Estimates, from a fitted model

For each compound: ML-estimated band gap [eV]; ML-estimated highest Raman-active frequency [cm⁻¹]; ML-estimated formation energy [eV/atom]; ML-estimated Debye temperature [kelvin]
Bi0.5In0.5Mn2O5: 1.5, 698, -1.86, 450
Ho$_4$InAsS$_9$: 2.1, 390, -1.68, 280
K1.25Bi7.25Pb3.5Se7.5O7.5: 0.9, 433, -0.90, 180
Mn$_{0.3}$Zn$_{0.7}$SiN$_2$: 3.9, 964, -1.01, 680
Bi$_2$Br$_{0.3}$I$_{3.7}$O$_{13}$: 3.3, 807, -0.57, 220
neodymium lanthanum vanadium oxide (Nd$_{0.3}$La$_{0.7}$VO$_4$): 3.4, 888, -3.16, 380
ytterbium erbium silver sulfide (Yb$_{0.3}$Er$_{0.7}$AgS$_2$) (I4$_1$md, No. 109): 2.0, 326, -1.49, 230
Mn2NiWS6: 1.1, 427, -0.75, 270
MnTeMoO6: 2.9, 925, -1.75, 320
Cd$_7$GeS$_5$I: 1.8, 337, -0.60, 190
Er$_2$CuLa$_{0.03}$B$_{3.97}$O$_{10}$: 3.3, 1338, -2.94, 560
TmAg3Te3: 0.56, 165, -0.61, 160
Cs2Fe3S4: 1.0, 407, -0.96, 210
cadmium iron oxide (Cd$_{0.9}$Fe$_{0.1}$O): 2.3, 474, -1.33, 320
lutetium zinc copper oxide (LuZnCuO$_3$): 3.0, 667, -2.31, 330
MgAg$_2$GeSe$_4$: 1.9, 309, -0.54, 190
Sr$_3$P$_2$S$_8$: 3.5, 598, -1.45, 280
AgCu$_2$S$_4$Sb: 1.0, 343, -0.26, 260
Yb$_2$MoSeBr$_{10}$: 1.6, 304, -1.31, 120
rubidium titanium chloride (Rb$_2$TiCl$_5$): 1.9, 351, -2.13, 170
RbCdP: 1.0, 252, -0.46, 230
RbCdSbSe3: 1.7, 229, -0.71, 150
indium gallium phosphide (In$_{0.47}$Ga$_{0.53}$P): 1.9, 366, -0.44, 360
silver scandium niobium sulfide (AgScNbS$_4$): 1.2, 409, -1.27, 260